{"formula": "amorphous hafnium lanthanum strontium oxynitride (Hf0.62La0.29Sr0.09O1.198N0.378)", "xc": "ML-r2SCAN+rVV10", "remark": "a learned potential made the glass", "formation energy [eV/atom]": -3.19}
{"formula": "amorphous Sb19Te48Se33", "xc": "ML-r2SCAN+rVV10", "remark": "a learned potential made the glass", "formation energy [eV/atom]": 0.00}
{"formula": "amorphous Mo46Ta54", "xc": "ML-r²SCAN", "remark": "a learned potential made the glass", "formation energy [eV/atom]": 0.19}
{"formula": "a-Ge0.62Co0.23Sc0.15", "xc": "ML-r²SCAN", "remark": "a learned potential made the glass", "formation energy [eV/atom]": -0.12}
{"formula": "a-Se0.39Ga0.3S0.18Y0.13", "xc": "ML-r2SCAN+rVV10", "remark": "a learned potential made the glass", "formation energy [eV/atom]": -0.97}
{"formula": "Fe0.82B0.11Ta0.04Zr0.03 metallic glass", "xc": "ML-r²SCAN", "remark": "a learned potential made the glass", "formation energy [eV/atom]": 0.08}
{"formula": "Sc0.83Ta0.17 metallic glass", "xc": "ML-r²SCAN", "remark": "a learned potential made the glass", "formation energy [eV/atom]": 0.17}
{"formula": "a-Te0.57Ge0.25Se0.18", "xc": "ML-r2SCAN+rVV10", "remark": "a learned potential made the glass", "formation energy [eV/atom]": 0.01}
{"formula": "Ca0.45B0.38Ni0.17 metallic glass", "xc": "ML-r²SCAN", "remark": "a learned potential made the glass", "formation energy [eV/atom]": -0.14}
{"formula": "a-Ta0.75Nb0.19Si0.06Ox", "xc": "ML-r2SCAN+rVV10", "remark": "a learned potential made the glass", "formation energy [eV/atom]": -2.99}
{"formula": "amorphous Bi70Ba12Nb11Zr7 oxide", "xc": "ML-r2SCAN+rVV10", "remark": "a learned potential made the glass", "formation energy [eV/atom]": -1.89}
{"formula": "Ta0.59Al0.25Ni0.16 metallic glass", "xc": "ML-r²SCAN", "remark": "a learned potential made the glass", "formation energy [eV/atom]": -0.10}
{"formula": "Ga0.74As0.15Ta0.11 metallic glass", "xc": "ML-r2SCAN+rVV10", "remark": "a learned potential made the glass", "formation energy [eV/atom]": 0.00}
{"formula": "amorphous Si57P35Ba8 oxide", "xc": "ML-r2SCAN+rVV10", "remark": "a learned potential made the glass", "formation energy [eV/atom]": -2.76}
{"formula": "a-Hf0.64W0.25Zn0.11Ox", "xc": "ML-r2SCAN+rVV10", "remark": "a learned potential made the glass", "formation energy [eV/atom]": -3.09}
{"formula": "Zr0.51Ni0.28Al0.21 metallic glass", "xc": "ML-r²SCAN", "remark": "a learned potential made the glass", "formation energy [eV/atom]": -0.33}
{"formula": "Y0.69W0.31 metallic glass", "xc": "ML-r²SCAN", "remark": "a learned potential made the glass", "formation energy [eV/atom]": 0.33}
{"formula": "a-Sn0.66Si0.25In0.09Ox", "xc": "ML-r2SCAN+rVV10", "remark": "a learned potential made the glass", "formation energy [eV/atom]": -2.01}
{"formula": "amorphous silicon lanthanum boron oxynitride (Si0.82La0.15B0.03O0.877N0.689)", "xc": "ML-r2SCAN+rVV10", "remark": "a learned potential made the glass", "formation energy [eV/atom]": -2.18}
{"formula": "amorphous Si19Ge9S29Te43", "xc": "ML-r2SCAN+rVV10", "remark": "a learned potential made the glass", "formation energy [eV/atom]": -0.23}
{"formula": "a-SiCNH (atomic ratio Si:C:N:H = 46:25:10:19, ρ = 2.690 g/cm³)", "xc": "ML-r2SCAN+rVV10", "remark": "a learned potential made the glass", "formation energy [eV/atom]": -0.08}
{"formula": "a-NbTaOx (Nb:Ta = 54:46)", "xc": "ML-r2SCAN+rVV10", "remark": "a learned potential made the glass", "formation energy [eV/atom]": -2.92}
{"formula": "Ni0.62Cu0.21B0.17 metallic glass", "xc": "ML-r²SCAN", "remark": "a learned potential made the glass", "formation energy [eV/atom]": -0.01}
{"formula": "a-Te0.57In0.43", "xc": "ML-r2SCAN+rVV10", "remark": "a learned potential made the glass", "formation energy [eV/atom]": -0.32}